compound	symmetry	system	theory	remark	result
Al2Mg2Se5	P-3m1, no. 164	substitutional nitrogen on the selenium site, growth conditions giving the lowest defect formation energy	ML-r2SCAN+rVV10 with HSE06 band edges	further charges may be stable	formation energy with the Fermi level at midgap 1.40 eV
LaRhO3 (110)/tetragonal CaF2 (100)	-	-	ML-r2SCAN+rVV10 with HSE06 band edges	-	valence band offset ΔEv (positive if lower in the substrate) 4.49 eV
CuIn4Ir3	I4/mmm, no. 139	-	ML-r²SCAN	-	ħω_p 4.70 eV
TiIr/Si (100), with segregated Sb	-	-	ML-r²SCAN	-	interfacial energy γ 0.73 J/m²
BiCs2S4Y	P2/m, no. 10	-	ML-HSE	-	estimated energy band gap 2.59 eV
Hf3N2Sb2	R-3m, no. 166	(01-12) slab	ML-r²SCAN	-	specific surface energy 0.73 J/m²
Al6La4NaRh6	Im-3m, no. 229	(110) slab	ML-r²SCAN	-	specific surface energy 1.12 J/m²
Hf5CN4	Cmcm	-	ML-r²SCAN	-	bulk elastic modulus 276 GPa